At the ML-r2SCAN+rVV10 level, SiZrBON glass (26.1 at.% Si, 9.7 at.% Zr, 3.1 at.% B, 30.5 at.% O and 30.5 at.% N) (remark: a learned potential made the glass) shows a per-atom formation energy of -2.07 eV atom⁻¹.
According to ML-r2SCAN+rVV10, amorphous As57Ti20Te13S10 (remark: a learned potential made the glass) has a per-atom formation energy of -0.32 eV atom⁻¹.
According to ML-r2SCAN+rVV10, ZrHfSiON glass (21.8 at.% Zr, 8.4 at.% Hf, 6.2 at.% Si, 45.9 at.% O and 17.8 at.% N) (remark: a learned potential made the glass) has a per-atom formation energy of -2.96 eV atom⁻¹.
According to ML-r2SCAN+rVV10, Ge–Sb–Te glass (23 at.% Ge, 16 at.% Sb and 61 at.% Te) (remark: a learned potential made the glass) has a per-atom formation energy of 0.04 eV atom⁻¹.